At the ML-DFT-r2SCAN level, Ta₂VMo (P4/mmm) shows a lightness (L*) of 76.7.
At the ML-DFT-r2SCAN level, Hf₃Ni₂GeAl₃ (P6̄2m) shows a lightness (L*) of 77.9.